Neural-network predictions for possibly hypothetical materials (not calculations):

* B8MnTb3Ti3 (space group Cmcm): ML-HSE06 hybrid DFT (remark: 4f levels left out) estimated band-gap energy 0.00 eV
* H10Mg6S5Zn4 (space group Cc): ML-evGW0 estimated band-gap energy 5.50 eV
* Sr3AlSb2P (space group Cmce): ML-HSEsol estimated band-gap energy 1.15 eV
* Sc6Zr2C6NH (space group Fm-3m): ML-DD-RSH-CAM with spin-orbit coupling estimated band-gap energy 0.36 eV
* AlHg2KTe4 (space group C222_1): ML-HSE06 hybrid DFT estimated band-gap energy 1.41 eV
* O5PSb (space group P2_12_12_1): ML-HSE06 hybrid DFT estimated band-gap energy 4.62 eV
* H4NaP4S14V (space group P-1): ML-HSE06 hybrid DFT estimated band-gap energy 2.39 eV
* As2GaNaRb2 (space group Ibam): ML-HSE06 hybrid DFT estimated band-gap energy 1.58 eV
* Ca3Cd2P2Se2 (space group Pnnm): ML-DD-RSH-CAM with spin-orbit coupling estimated band-gap energy 2.14 eV
* Cr12Ga2Mn3S24 (space group I-4m2): ML-HSE06 hybrid DFT estimated band-gap energy 1.36 eV
* Gd5Lu3O12 (space group R-3): ML-DD-RSH-CAM estimated band-gap energy 6.61 eV
* BiCo4Mn3O12 (space group Im-3): ML-HSE06 hybrid DFT estimated band-gap energy 2.74 eV